Values estimated by a neural network for materials that may not exist (not calculations).

| formula | symmetry | case | method | remark | result |
|---|---|---|---|---|---|
| Imm2 Cu2SnTe3(010) on I4/mcm TlInSe2(110) | - | - | ML-r2SCAN+rVV10 | this method failed a lab check | ideal work of separation (W_sep) 0.3 J m-2 |
| lead(II) oxide | Pbcm | Tl_Pb | an ML model of the study of a defect (r2SCAN+rVV10, against HSE06's band edges, with one trapped carrier's self-interaction removed) | further charges may be stable | defect formation enthalpy at mid-gap EF under the growth conditions most favourable to the defect 0.2 eV |